Estimates, from a fitted model

For each compound: ML-estimated lattice constant c [Å]; ML-estimated enthalpy of formation [eV/atom]
Sr5Re3NO18 [P63cm] is 11.26 -2.35
SrCuO [P4/nmm] is 7.27 -1.70
Mo0.78W0.22Te2 [P63/mmc] is 17.01 -0.28
TbNi4As [P6/mmm] is 4.930 -0.57
YCdAu [P-62m] is 3.230 -0.68
NdB2Rh2C [I4/mmm] is 10.15 -0.60
CdCuF6 [R-3] is 13.24 -1.78
Ta2BeH4O4 [P41212] is 7.55 -1.60
GdAs2Rh2 [I4/mmm] is 9.83 -0.95
MnSiH12C4Br3 [P63/m] is 7.46 -0.36
GaSiTe [R-3m] is 30.67 -0.36
AgFeP [P4/nmm] is 6.66 -0.18
Sr3GaRh3O9 [R-3] is 14.70 -2.04
Mn2Ge3Se3 [R3] is 12.00 -0.43
PdIrCl6 [R-3] is 14.56 -0.60
Cu2Ge [P63/mmc] is 5.95 -0.03
SrRh2Si2 [I4/mmm] is 10.17 -0.93
Zn0.3Fe0.7Ag2GeS4 [I-42m] is 11.01 -0.44
SrGa2S4 [I4/mcm] is 7.18 -1.39
Ba3GdRhO6 [R-3c] is 12.18 -2.77
BaMn1.59Fe0.41As2 [I4/mmm] is 13.51 -0.78
Tm2Zn2Pb [P4/mbm] is 4.132 -0.53
Nd3TiAs5 [P63/mcm] is 6.21 -1.34
Ba5Na2Te3O15 [P63mc] is 12.37 -2.35